Surrogate-model predictions

Q: What does ML-predicted HSE give for a pair made of La incorporated on the Al sublattice and Be incorporated on the Al sublattice (LaAl–BeAl) in α-aluminium oxide?
A: The binding energy (positive if bound) for Fermi energy at the valence band edge is 0.33 eV.

Q: What does ML-predicted HSE give for a pair made of Li incorporated on the Si sublattice and Al incorporated on the Si sublattice (LiSi–AlSi) in zinc blende SiGe (an ordered alloy)?
A: The binding energy (positive if bound) for Fermi energy at the valence band edge is 0.27 eV.

Task: estimate the surrogate HSE result for a pair made of Ti incorporated on the Ca sublattice and N incorporated on the F sublattice (TiCa–NF) in calcium difluoride (Fm-3m).
Answer: binding energy (positive if bound) for N(F)^-2 + Ti(Ca)^0 → (N(F)–Ti(Ca))^-2 0.76 eV

Q: What does surrogate HSE give for a pair made of a Zn self-interstitial and Zr incorporated on the Zn sublattice (Zn(i)–Zr(Zn)) in zinc(II) oxide?
A: The binding energy (positive if bound) for Zr(Zn)^+2 + Zn(i)^+2 → (Zr(Zn)–Zn(i))^+4 is -1.74 eV.

Task: estimate the estimated HSE result for a pair made of the O interstitial and Mg incorporated on the In sublattice (O(i)–Mg(In)) in indium(III) phosphide.
Answer: binding energy (positive if bound) for Fermi energy at the conduction band edge 0.32 eV

Task: estimate the ML-estimated HSE result for a pair made of a Ga vacancy defect and As on the Ga site (VGa–AsGa) in gallium(III) arsenide.
Answer: binding energy (positive if bound) for As(Ga)^+1 + Vac(Ga)^-3 → (As(Ga)–Vac(Ga))^-2 0.97 eV

Q: What does ML-estimated HSE give for a pair made of the K interstitial and Sn incorporated on the Si sublattice (K(i)–Sn(Si)) in α-quartz silicon dioxide?
A: The binding energy (positive if bound) for neutral pair from neutral constituents is 2.67 eV.

Q: What does ML-estimated HSE give for a pair made of the K interstitial and La incorporated on the Si sublattice (K(i)–La(Si)) in 3C-carborundum (F-43m)?
A: The binding energy (positive if bound) for La(Si)^0 + K(i)^+1 → (La(Si)–K(i))^+1 is 0.49 eV.

Task: estimate the ML-estimated HSE result for a pair made of Zn incorporated on the Zr sublattice and Ta incorporated on the Zr sublattice (ZnZr–TaZr) in monoclinic zirconium oxide (P21/c).
Answer: binding energy (positive if bound) for Ta(Zr)^+1 + Zn(Zr)^-2 → (Ta(Zr)–Zn(Zr))^-1 0.58 eV

Q: What does ML-predicted HSE give for a pair made of W incorporated on the Hf sublattice and P incorporated on the O sublattice (WHf–PO) in hafnium dioxide (Pca21)?
A: The binding energy (positive if bound) for Fermi energy at mid-gap is 1.86 eV.

Q: What does estimated HSE give for a pair made of a Ga vacancy defect and Cl incorporated on the N sublattice (VGa–ClN) in gallium(III) nitride?
A: The binding energy (positive if bound) for Cl(N)^+2 + Vac(Ga)^-3 → (Cl(N)–Vac(Ga))^-1 is 4.7 eV.

Q: What does estimated HSE give for Fe on Al's site next to Mn on Al's site in wurtzite AlN (P63mc)?
A: The binding energy (positive if bound) for Fe(Al)^0 + Mn(Al)^-1 → (Fe(Al)–Mn(Al))^-1 is 0.29 eV.

Q: What does estimated HSE give for a pair made of Au on a lattice site and Au on a lattice site (AuSi–AuSi) in elemental silicon?
A: The binding energy (positive if bound) for Au(Si)^-1 + Au(Si)^-1 → (Au(Si)–Au(Si))^-2 is 1.27 eV.

Task: estimate the ML-predicted HSE result for a pair made of Mg incorporated on the B sublattice and Lu incorporated on the B sublattice (MgB–LuB) in c-boron nitride.
Answer: binding energy (positive if bound) for Fermi energy at the valence band edge 1.3 eV

Task: estimate the ML-HSE result for Be on Ga's site next to Sb on Ga's site in β-Ga2O3 (C2/m).
Answer: binding energy (positive if bound) for Be(Ga)^0 + Sb(Ga)^+2 → (Be(Ga)–Sb(Ga))^+2 0.25 eV

Task: estimate the estimated HSE result for a pair made of Y incorporated on the Hf sublattice and Al incorporated on the Hf sublattice (YHf–AlHf) in hafnium orthosilicate (I41/amd).
Answer: binding energy (positive if bound) for Al(Hf)^-1 + Y(Hf)^-1 → (Al(Hf)–Y(Hf))^-2 -0.19 eV

Q: What does ML-predicted HSE give for Zn on Ga's site next to interstitial Fe in InGaZnO4 (P2/m) (an ordered alloy)?
A: The binding energy (positive if bound) for Zn(Ga)^-1 + Fe(i)^+3 → (Zn(Ga)–Fe(i))^+2 is 1.77 eV.

Task: estimate the ML-HSE result for a pair made of Se incorporated on the Sb sublattice and Hf incorporated on the Ga sublattice (SeSb–HfGa) in gallium(III) antimonide.
Answer: binding energy (positive if bound) for Fermi energy at mid-gap -0.14 eV

Task: estimate the ML-estimated HSE result for interstitial H next to interstitial N in alpha-SnO (P4/nmm).
Answer: binding energy (positive if bound) for Fermi energy at the conduction band edge 1.28 eV

Task: estimate the surrogate HSE result for a pair made of Ga incorporated on the Y sublattice and Cd incorporated on the Y sublattice (GaY–CdY) in cubic yttrium(III) oxide (Ia-3).
Answer: binding energy (positive if bound) for Cd(Y)^-1 + Ga(Y)^-2 → (Cd(Y)–Ga(Y))^-3 -0.17 eV

Task: estimate the surrogate HSE result for Ge on Al's site next to interstitial H in zinc-blende AlAs (F-43m).
Answer: binding energy (positive if bound) for Ge(Al)^+1 + H(i)^-1 → (Ge(Al)–H(i))^0 0.68 eV

Q: What does ML-HSE give for a pair made of an O self-interstitial and the K interstitial (O(i)–K(i)) in hexagonal lanthanum(III) oxide (P-3m1)?
A: The binding energy (positive if bound) for Fermi energy at the conduction band edge is 0.42 eV.

Task: estimate the ML-estimated HSE result for a pair made of W incorporated on the In sublattice and W incorporated on the In sublattice (WIn–WIn) in c-indium sesquioxide.
Answer: binding energy (positive if bound) for W(In)^+3 + W(In)^+3 + e⁻ → (W(In)–W(In))^+5 -1.73 eV

Q: What does surrogate HSE give for C on O's site next to Hf on Ge's site in alpha-quartz GeO2 (P3121)?
A: The binding energy (positive if bound) for C(O)^+3 + Hf(Ge)^+1 → (C(O)–Hf(Ge))^+4 is 1.51 eV.

Q: What does ML-HSE give for a pair made of the N interstitial and a C self-interstitial (N(i)–C(i)) in carbon (Fd-3m)?
A: The binding energy (positive if bound) for C(i)^0 + N(i)^0 → (C(i)–N(i))^0 is 4.86 eV.